# Predictions of a model fitted to DFT for known or invented materials

| compound | symmetry | theory | result |
|---|---|---|---|
| monoclinic I2FeF6(0 0 1) surface | No. 12 | ML-r2SCAN | E_vac − EF 5.62 eV |
| tetragonal Al6Rh4FeLi | No. 123 | ML-r2SCAN | elastic shear modulus 106 GPa |